According to ML-HSE06, vanadium at the yttrium position in monoclinic RbYGeS3 (P21/m) (remark: further charges may be stable) has a transition level above valence band (+1/0) of 0.01 eV.
At the ML-PBEsol level, orthorhombic MgFeCu2Ir2S8 (Imma) shows a phonon-limited resistivity at 300 K of 131 μΩ cm.